In₀.₃₁₂₅Ga₀.₆₈₇₅As₀.₃₇₅Sb₀.₆₂₅/In₀.₃₇₅Ga₀.₆₂₅As on In₀.₃₁₂₅Al₀.₆₈₇₅As₀.₈₇₅Sb₀.₁₂₅(001) by ML-HSE06 + SOC (remark: this method failed a lab check) => conduction band offset of In₀.₃₇₅Ga₀.₆₂₅As with respect to In₀.₃₁₂₅Ga₀.₆₈₇₅As₀.₃₇₅Sb₀.₆₂₅ -0.39 eV
In0.25Al0.75N/Mg0.1875Zn0.8125O on GaN(0001) by ML-HSE06 + SOC (remark: this method failed a lab check) => conduction band offset of Mg₀.₁₈₇₅Zn₀.₈₁₂₅O with respect to In₀.₂₅Al₀.₇₅N -0.21 eV